{"compound": "Y10Ga8Ni3Sn6", "space_group": "C2/m", "method": "ML-DFT-r2SCAN", "formation energy [eV atom⁻¹]": -0.74}
{"compound": "GaZr2Ge2", "space_group": "P4/mbm", "method": "ML-DFT-r2SCAN", "formation energy [eV atom⁻¹]": -0.60}